Properties predicted by machine learning for real and hypothetical materials (not simulated directly)

ML-r2SCAN+rVV10 with HSE06 band edges run on P-3m1 PtS2(0001) on P63/mmc InGaO3(0001) finished: hole barrier from the film into the substrate = 1.98 eV
ML-r2SCAN+rVV10 with HSE06 band edges run on P63/mmc Zr2N2S(10-10) on P-3m1 SrMg2Sb2(0001) finished: hole barrier from the film into the substrate = -1.23 eV
ML-r2SCAN+rVV10 with HSE06 band edges run on Fddd Ag2SO4(001) deposited on R-3c Cr2O3(0001) finished: hole barrier from the film into the substrate = -0.18 eV
ML-r2SCAN+rVV10 with HSE06 band edges run on Fm-3m MgO(100) deposited on C2/m Zn2V2O7(110) finished: hole barrier from the film into the substrate = 0.87 eV